| Formula | Symmetry | System | Functional | Remark | (0/−) defect level above the top of the valence band [eV] |
|---|---|---|---|---|---|
| BiAgSr2S4 | Fmm2, no. 42 | silver antisite on the strontium site | ML-r2SCAN with HSE06 band edges | further charges may be stable | 0.0 |
| Li10Te4S13 | Cm | F on Te's site | ML-r2SCAN with HSE06 band edges | further charges may be stable | 1.0 |
| Be2SeS | I-42d, no. 122 | palladium substituting for beryllium | ML-DD-RSH-CAM | further charges may be stable | 2.5 |
| CoSbP | P2_1/c, no. 14 | germanium substituting for phosphorus | ML-r2SCAN with HSE06 band edges | further charges may be stable | 0.0 |
| SnIn2ZnP4 | I-42m, no. 121 | lithium substituting for zinc | ML-DFT-HSE06 | further charges may be stable | 0.0 |
| InPO4 | Cmcm, no. 63 | copper substituting for oxygen | ML-DFT-HSE06 | further charges may be stable | 3.7 |
| BaP10 | Cmc2_1, no. 36 | silicon substituting for phosphorus | ML-r2SCAN with HSE06 band edges | further charges may be stable | 0.9 |
| ZrO2 | Pbca, no. 61 | niobium substituting for zirconium | ML-DFT-HSE06 | further charges may be stable | 4.4 |